formula  space group  functional  result
Ca3ZrTa3N8  P321  ML-r2SCAN meta-GGA  ħω_p 2.76 eV
Y₃InAs₂Pt₂  P4̄m2, tetragonal  ML-r2SCAN meta-GGA  ħω_p 3.34 eV
Er3Ge4Ga2  C2/m  ML-r2SCAN meta-GGA  ħω_p 3.76 eV
CoGaAl  Cmcm, orthorhombic  ML-r2SCAN meta-GGA  ħω_p 4.21 eV
Y₂AlZnCoAu₃  Pmm2, orthorhombic  ML-r2SCAN meta-GGA  ħω_p 3.08 eV
Yb₂Zn₁₇  Cmme, orthorhombic  ML-r2SCAN meta-GGA  ħω_p 3.99 eV
Ba₈CdGa₂  Imm2, orthorhombic  ML-r2SCAN meta-GGA  ħω_p 1.14 eV
Cu₃Pd₃S₈  R3̄m, rhombohedral  ML-r2SCAN meta-GGA  ħω_p 2.28 eV
LaTiIr2Ge  I-4m2  ML-r2SCAN meta-GGA  ħω_p 3.27 eV
ZrAl3CoSi2As2  P1  ML-r2SCAN meta-GGA  ħω_p 1.87 eV
Dy3Mg2GaCu6  Fm-3m  ML-r2SCAN meta-GGA  ħω_p 4.15 eV
Zr₆CuPd  P4/nmm, tetragonal  ML-r2SCAN meta-GGA  ħω_p 3.53 eV
Ca2Pt3ZnAl4  P-4m2  ML-r2SCAN meta-GGA  ħω_p 5.09 eV
V2Ni9Rh  P4/mmm  ML-r2SCAN meta-GGA  ħω_p 2.72 eV
Lu₆Ir₇Ga₁₆  Fm3̄m, cubic  ML-r2SCAN meta-GGA  ħω_p 2.52 eV
SrAu2Sn2  C2/m  ML-r2SCAN meta-GGA  ħω_p 5.02 eV
Au₅P₄In  P4/mmm, tetragonal  ML-r2SCAN meta-GGA  ħω_p 5.93 eV
Sn2Rh5ThB2  P4/mbm  ML-r2SCAN meta-GGA  ħω_p 3.57 eV
Hf₃SnPtAu₃  P4̄2₁m, tetragonal  ML-r2SCAN meta-GGA  ħω_p 3.10 eV
ZrCr₂Ni₃As₅  I4̄, tetragonal  ML-r2SCAN meta-GGA  ħω_p 1.91 eV
WCrPtIr  Pmmm, orthorhombic  ML-r2SCAN meta-GGA  ħω_p 5.22 eV
Hf₃Pd₂In₈  Cmmm, orthorhombic  ML-r2SCAN meta-GGA  ħω_p 3.31 eV
RuCa₂  Immm, orthorhombic  ML-r2SCAN meta-GGA  plasma energy ħω_p (r2SCAN) 3.43 eV
Co2Nb9S6  P-62m  ML-r²SCAN+rVV10  ħω_p 1.52 eV
Pu6MnTe2  P-62m  ML-r²SCAN+rVV10  ħω_p 1.28 eV
Y₄BiTe₃  R3̄m, rhombohedral  ML-r²SCAN, from the Fermi surface  directionally averaged Drude plasma energy 4.22 eV
Rh₃La  P4/mmm, tetragonal  ML-r2SCAN meta-GGA  ħω_p 4.90 eV
Ti4TaCo  Cmmm  ML-r2SCAN meta-GGA  ħω_p 3.45 eV
MoPd₅Cu₄  P4/mmm, tetragonal  ML-r2SCAN meta-GGA  ħω_p 5.37 eV
Ti₈Co₃As₃Pd₂₀Ru₂  R3̄m, rhombohedral  ML-r2SCAN meta-GGA  ħω_p 2.07 eV
Sr₂AgIn₈  P4/mmm, tetragonal  ML-r2SCAN meta-GGA  ħω_p 5.38 eV
SrRuNiGe₂  I4̄m2, tetragonal  ML-r2SCAN meta-GGA  ħω_p 3.77 eV